Surrogate-model predictions

Compound  Method  Remark  W_sep [J/m2]
Fm-3m ThN(100) on R-3c Cr2O3(0001)  ML-predicted r2SCAN+rVV10  this method failed a lab check: work of separation  3.61
Fm-3m Pt(111) on R-3m RbTbSe2(0001)  ML-predicted r2SCAN+rVV10  this method failed a lab check: work of separation  0.6
cubic Mo3Ge (100) on top of full-Heusler Co2FeAl (111)  ML-predicted r2SCAN+rVV10  -  4.69
Pnma Cr3C2(001) on I-42d ZnSnP2(100)  ML-predicted r2SCAN+rVV10  this method failed a lab check: work of separation  2.57
Cu (111) on top of Sr-terminated SrVO3 (001)  ML-predicted r2SCAN+rVV10  this method has passed no lab check, and failed one on pairs that react  1.04
hexagonal Co (10-10) on top of cubic YPt3 (100)  ML-predicted r2SCAN+rVV10  -  3.51
α-Co2Si (100) on top of α-Ga (001)  ML-predicted r2SCAN+rVV10  -  3.48
TiAl3-type NbGa3 (101) on top of cubic LaSb (100)  ML-predicted r2SCAN+rVV10  -  1.58